Surrogate-model predictions for known or invented materials:

ML-r2SCAN+rVV10 on a learned potential's paths run on CoSe2 (space group C2/m), selenium interstitial migration, ion charge: 2, path: the easiest finished: migration barrier = 0.3 eV
ML-r2SCAN+rVV10 with HSE06 band edges run on ordered AgInTe0.5Se1.5 (space group C2), fluorine incorporated on the selenium sublattice (remark: further charges may be stable) finished: (+/0) donor level above the valence band = 0.9 eV
ML-r2SCAN+rVV10 and HSE06 run on Cu(VF6)2 (space group P-1) finished: static dielectric constant = 6.1
ML-r2SCAN+rVV10 run on TiNbAl4C6 (space group P63/mmc) finished: formation energy per atom = -0.2 eV/atom